# Neural-network predictions for possibly hypothetical materials (not calculations)

ML-r²SCAN with HSE06's shift run on melt-quenched amorphous Sc-Hf-O (cation ratio Sc:Hf = 66:34) (remark: a learned potential made the glass; this method failed a lab check) finished: estimated Tauc gap = 5.4 eV
ML-r²SCAN with HSE06's shift run on melt-quenched amorphous Te-Ge-Si-Se (36 at.% Ge, 9 at.% Si and 5 at.% Se, balance Te) (remark: a learned potential made the glass; this method failed a lab check) finished: estimated Tauc gap = 0.6 eV
ML-r²SCAN with HSE06's shift run on melt-quenched amorphous Sn-Si-Ta-O (cation ratio Sn:Si:Ta = 56:32:12) (remark: a learned potential made the glass; this method failed a lab check) finished: estimated Tauc gap = 3.5 eV
ML-r²SCAN with HSE06's shift run on melt-quenched amorphous Si-Y-Al-Li-O (cation ratio Si:Y:Al:Li = 38:29:17:16) (remark: a learned potential made the glass; this method failed a lab check) finished: estimated Tauc gap = 6.3 eV